# Surrogate-model predictions (not calculations)

crystal, space group, method, interband imaginary permittivity ε″ at 0.75 eV
scandium thallium nitride Sc3TlN, Pm-3m, ML-r²SCAN, 2.23
CaCuIn3 intermetallic, P21/m, ML-r²SCAN, 48.0
thorium iron phosphide ThFe2P2, P3221, ML-r²SCAN, 35.7
Hf2ZrNb6Zn2Ni2Rh2, P4/mmm, ML-r²SCAN, 68
NdPtPb, P63mc, ML-r²SCAN, 22.7
Ti2ZrPd2 intermetallic, P4/mbm, ML-r²SCAN, 69
Mg4Mn4Cr3IrRh4, Amm2, ML-r²SCAN, 41.5
Y4PdAu3 intermetallic, Pmm2, ML-r²SCAN, 53
YNiGa intermetallic, Pmmm, ML-r²SCAN, 49.4
MgAuRhIr intermetallic, F-43m, ML-r²SCAN, 54
Zr2Zn3Ga4Au3 intermetallic, Pm, ML-r²SCAN, 40.8
Y3GeSe2, C2/c, ML-r2SCAN+rVV10, 1.89